Estimates, from a fitted model

For each compound: ML-estimated forbidden gap [electronvolts]; ML-estimated atomic volume [Å³]; ML-estimated room-temperature thermal conductivity [W/m·K]
Cr<sub>2</sub>Cd<sub>4</sub>I<sub>3</sub> 1.52 27.8 0.9
Ca0.9Ba0.1PdO3 1.27 11.55 4.4
Li2IO 3.98 18.36 2.4
In<sub>0.6</sub>Sc<sub>1.4</sub>O<sub>3</sub> [Ia-3] 4.91 12.29 10
Li<sub>2</sub>ZnGe<sub>2</sub>Se<sub>6</sub> 2.32 23.7 1.7
NiGeH<sub>2</sub>O<sub>4</sub> 4.07 9.21 4.5
Eu(AgS)<sub>3</sub> 1.42 21.2 0.56
SrZn<sub>3</sub>Ti<sub>4</sub>O<sub>12</sub> 3.06 10.61 2.6
PbTe<sub>0.55</sub>S<sub>0.28</sub>Se<sub>0.07</sub>Ca<sub>0.1</sub> 0.53 30.7 0.50
Si<sub>0.3</sub>Ge<sub>0.7</sub>S<sub>2</sub> 3.46 23.7 3.1
AlTl<sub>2</sub>GaSe<sub>4</sub> 1.72 26.3 0.56
In<sub>2</sub>CuAgSe<sub>3.6</sub>Te<sub>0.4</sub> 0.97 26.3 1.2
SrZr(PO<sub>4</sub>)<sub>2</sub> 5.73 13.41 3.0
Cs<sub>4</sub>Er<sub>3</sub>NaSnS<sub>9</sub> 3.03 29.0 0.73
Ca₂CoSeO₆ 3.02 11.68 2.5
LiFe(IO<sub>3</sub>)<sub>4</sub> 2.50 14.08 1.6
RbMg<sub>0.24</sub>Cd<sub>3.76</sub>As<sub>3</sub> 0.53 26.6 1.1
Ba<sub>0.96</sub>Sr<sub>0.04</sub>TiO<sub>3</sub> 3.26 12.82 3.9
Al<sub>0.31</sub>In<sub>0.69</sub>P 2.12 23.7 11
MnPdCl<sub>4</sub> [P-42c] 2.28 23.8 2.6
Li<sub>5</sub>Nb<sub>2</sub>S<sub>4</sub>Cl<sub>9</sub> 2.14 21.4 1.0
Cr<sub>2</sub>Mo<sub>2</sub>O<sub>7</sub> 1.19 10.31 10
Sb<sub>2</sub>SBr<sub>2</sub>O<sub>11</sub> 3.73 15.74 2.3
RbNb3Bi3.95Fe0.05O12 2.75 14.59 1.2
BeH<sub>8</sub>Br<sub>4</sub>N<sub>2</sub> 4.93 14.84 1.1
HgLi<sub>2</sub>SnSe<sub>4</sub> 1.50 25.7 1.4
AgIn0.8Sn0.2O2 [R-3m] 2.79 14.35 3.2
Eu<sub>0.92</sub>Bi<sub>0.08</sub>O<sub>0.96</sub> 1.09 17.59 1.8
OsS<sub>1.75</sub>Se<sub>0.25</sub> 1.76 15.26 13
Se<sub>2</sub>PbW<sub>2</sub>O<sub>11</sub> 3.42 14.69 1.4
Sm<sub>0.08</sub>Nd<sub>0.92</sub>ZnAsO 1.80 18.28 2.6
NbI1.92Cl0.08O 1.21 27.1 1.3